Surrogate-model predictions

| Formula | Theory | Remark | Work of separation W_sep [J m⁻²] |
|---|---|---|---|
| niobium(110) coating on valentinite-type antimony trioxide (100) | ML-estimated r²SCAN+rVV10 | this method failed a lab check: a work of adhesion's change between two substrates | 0.81 |
| I4/mcm Hf2Si(001) on Im-3m Fe(100) | ML-estimated r²SCAN+rVV10 | - | 5.07 |
| lanthanum oxide (0001) (P-3m1)/cadmium silicon arsenide (110) (I-42d) junction | ML-estimated r²SCAN+rVV10 | - | 0.71 |
| MgAu(100) (Pm-3m)/RbLuO2(10-14) (R-3m) junction | ML-estimated r²SCAN+rVV10 | this method failed a lab check: work of separation | 0.84 |
| iridium(111) coating on Ti-terminated aluminium diboride-type titanium diboride (0001) | ML-estimated r²SCAN+rVV10 | this method has passed no lab check, and failed one on pairs that react | 6.51 |
| CuZn(110) coating on Nb-terminated 211 MAX-type Nb2AlC(0001) | ML-estimated r²SCAN+rVV10 | this method has passed no lab check, and failed one on pairs that react | 4 |
| lead iodide (0001) (P63mc) [4H polytype]/cadmium diarsenide (110) (I4122) junction | ML-estimated r²SCAN+rVV10 | - | 0.36 |
| TaMoN(001) (P4/nmm)/TcP3(100) (Pnma) junction | ML-estimated r²SCAN+rVV10 | this method failed a lab check: work of separation | 1.74 |
| Pmmn Cu3Al(100) on I4/mmm Cs2HgO2(101) | ML-estimated r²SCAN+rVV10 | this method failed a lab check: work of separation | 0.33 |
| platinum silicide (100) (Pnma)/SrSn(001) (Cmcm) junction | ML-estimated r²SCAN+rVV10 | - | 1.96 |
| copper gallium telluride (110) (I-42d)/gold(I) bromide (001) (P42/ncm) junction | ML-estimated r²SCAN+rVV10 | - | 0.21 |
| yttrium oxyorthogermanate (20-1) (C2/c)/beryllium fluoride (01-11) (P3121) junction | ML-estimated r²SCAN+rVV10 | - | 1.81 |
| SrSn2As2(0001) (R-3m)/lead sulfide (111) (Fm-3m) junction | ML-estimated r²SCAN+rVV10 | this method failed a lab check: work of separation | 0.45 |
| P63mc BeO(10-10) on Pnnm CaBr2(100) | ML-estimated r²SCAN+rVV10 | - | 0.58 |
| YCu5(0001) (P6/mmm)/RbNdS2(10-14) (R-3m) junction | ML-estimated r²SCAN+rVV10 | this method failed a lab check: work of separation | 1 |
| I4/mmm In(101) on Cmcm LaRh(111) | ML-estimated r²SCAN+rVV10 | - | 1.91 |
| LuRh2(111) (Fd-3m)/aluminum(111) (Fm-3m) junction | ML-estimated r²SCAN+rVV10 | - | 4.25 |
| P-6m2 TaN(10-10) on I4/mcm Mo2B(211) | ML-estimated r²SCAN+rVV10 | - | 2.99 |
| Mo3B2(201) (P4/mbm)/strontium nitride iodide (10-14) (R-3m) junction | ML-estimated r²SCAN+rVV10 | this method failed a lab check: work of separation | 1.21 |
| tantalum disilicide (0001) (P6422)/LaRu2(111) (Fd-3m) junction | ML-estimated r²SCAN+rVV10 | - | 3.17 |
| Fm-3m Ir(100) on P63/mmc ZrNi3(10-10) | ML-estimated r²SCAN+rVV10 | - | 5.64 |
| tungsten(110) (Im-3m)/Hf5Al3N(10-10) (P63/mcm) junction | ML-estimated r²SCAN+rVV10 | - | 5.06 |
| samarium oxysulfide (0001) (P-3m1)/gallium selenide (0001) (P-6m2) junction | ML-estimated r²SCAN+rVV10 | - | 0.43 |
| Immm V3B4(110) on P4mm BaTiO3(100) | ML-estimated r²SCAN+rVV10 | this method failed a lab check: work of separation | 2.25 |
| dicobalt boride (101) (I4/mcm)/pentamolybdenum trisilicide (100) (I4/mcm) junction | ML-estimated r²SCAN+rVV10 | - | 4.74 |
| Cmcm SrSn(010) on Pm-3m Pd3Sn(111) | ML-estimated r²SCAN+rVV10 | - | 1.57 |
| zirconium ditelluride (0001) (P-3m1)/Ba2PCl(01-12) (R-3m) junction | ML-estimated r²SCAN+rVV10 | this method failed a lab check: work of separation | 0.47 |
| CoGa3(111) (P42/mnm)/KDyS2(10-14) (R-3m) junction | ML-estimated r²SCAN+rVV10 | this method failed a lab check: work of separation | 0.86 |
| copper germanide (001) (Pmmn)/AgCd2GaS4(010) (Pmn21) junction | ML-estimated r²SCAN+rVV10 | this method failed a lab check: work of separation | 1.04 |
| SmRh(100) (Pm-3m)/copper niobium selenide (100) (P-43m) junction | ML-estimated r²SCAN+rVV10 | this method failed a lab check: work of separation | 2.1 |
| cadmium(0001) coating on ζ-Fe2N-type dimolybdenum carbide (101) | ML-estimated r²SCAN+rVV10 | this method has passed no lab check, and failed one on pairs that react | 2.2 |
| Co2FeAl(100) (Fm-3m)/aluminum carbide (0001) (R-3m) junction | ML-estimated r²SCAN+rVV10 | this method failed a lab check: work of separation | 2.78 |